cubic ZnS (110) on a SrSb2O6 (10-12) substrate, coincidence cell 3 by ML-r²SCAN+rVV10 (remark: this method failed a lab check) => work per unit area to separate the interface into two free surfaces 0.86 J/m^2
BeCd3Se4 (space group P-43m) by ML-HSEsol => total (electronic + ionic) dielectric constant 9.3
HCr3O8 (space group C2/m), (10-1) surface, from the bulk band edges by ML-HSE => valence band maximum below the vacuum level 8.85 eV
two-layer Ga2SeTe slab by ML-r²SCAN+rVV10 (remark: this method failed a lab check) => energy per unit area required to separate the layers 0.242 J/m^2
In0.125Al0.6875Ga0.1875N/InxGa1−xN (x = 0.0625) heterostructure, coherently strained to (0001)-oriented GaN by ML-HSE06+SOC (remark: this method failed a lab check) => conduction band offset of In0.0625Ga0.9375N with respect to In0.125Al0.6875Ga0.1875N -0.57 eV
FeMg3 (space group Pmmm), (102) surface plane by ML-r²SCAN => r²SCAN adsorption energy of CO -1.40 eV
Ti3Sc2Ge4 (space group P21/c), (001) surface plane by ML-r²SCAN => surface energy 1.76 J/m^2
Mn3BaS4 (space group Pma2), Cs_Ba by ML-HSE (remark: further charges may be stable) => (0/-1) thermodynamic transition level above the valence band edge 0.32 eV
Al3B3N4O3 (space group Amm2) by ML-GGA-PBEsol => incompressibility 116 GPa
La2BaNi2O6 (space group C2/m) by ML-r²SCAN => total (electronic + ionic) dielectric constant 24.0
Mo3Zr on amorphous ZrO2 by ML-r²SCAN (remark: a learned potential made the glass) => work of adhesion Wad for rigid separation 3.36 J/m^2
zircon-type terbium(III) phosphate, N_O, growth conditions most conducive to defect formation by ML-r²SCAN with HSE06 band edges (remark: further charges may be stable) => formation energy with the Fermi level at midgap 1.13 eV
FeCoRuC4 (space group P4mm) by ML-r²SCAN => incompressibility 261 GPa
In7TlTe4Se16 (space group I-4) by ML-HSE => enthalpy of formation -0.43 eV per atom
Bi2GaY5 (space group Pnma) by ML-r²SCAN+rVV10 => plasma frequency ωp 1.42 eV
Fe2AgF7 (space group P-1) by ML-r²SCAN => enthalpy of formation -2.30 eV per atom